Machine-learning estimates for known or invented materials (not first-principles results):

amorphous Si₀.₆₈Mg₀.₃₂O₁.₅₁N₀.₁₁₄ by ML-DFT (r2SCAN) (remark: a learned potential made the glass) → formation energy per atom -2.8 eV/atom
amorphous Ge₈Si₁₃Sb₃₁Te₄₈ by ML-r2SCAN+D3 (remark: a learned potential made the glass) → formation energy per atom 0.1 eV/atom
amorphous Sb57Al36Ti7 oxide by ML-DFT (r2SCAN) (remark: a learned potential made the glass) → formation energy per atom -2.3 eV/atom
amorphous Si16Se19S65 by ML-r2SCAN+D3 (remark: a learned potential made the glass) → formation energy per atom -0.2 eV/atom
amorphous (SiO₂)₀.₆₂₁(Al₂O₃)₀.₂₁₄(Ta₂O₅)₀.₁₆₆ by ML-DFT (r2SCAN) (remark: a learned potential made the glass) → formation energy per atom -3.0 eV/atom
amorphous (SiO₂)₀.₉₄₂(Sc₂O₃)₀.₀₃₇(Y₂O₃)₀.₀₂₁ by ML-DFT (r2SCAN) (remark: a learned potential made the glass) → formation energy per atom -3.0 eV/atom
amorphous Y₀.₄₁Ta₀.₃₅Si₀.₂₄O₁.₂₂₂N₀.₄₉₉ by ML-DFT (r2SCAN) (remark: a learned potential made the glass) → formation energy per atom -2.7 eV/atom
amorphous Ge₂₄As₃₂Te₄₄ by ML-r2SCAN+D3 (remark: a learned potential made the glass) → formation energy per atom 0.1 eV/atom